Estimates, from a fitted model

For each compound: ML-estimated volume per atom [Å^3]; ML-estimated highest phonon frequency ω_max [cm-1]; ML-estimated bulk modulus [GPa]; ML-estimated coefficient of thermal conductivity [W/(m K)]
GdMg2O5, 11.36 772 137 3.99
TiH3P5As2O5, 15.46 1945 23.9 2.56
Ni2O3N14H10, 9.59 3521 18.8 2.53
Li3Sc2In3GeSe7, 23.3 355 39.0 0.89
TmAl4Cu, 17.47 345 93 38.4
CuGdAsO5, 12.99 901 102 3.32
Zn3Dy7ClO13, 14.64 680 131 2.88
HgICl, 34.1 288 13.3 0.433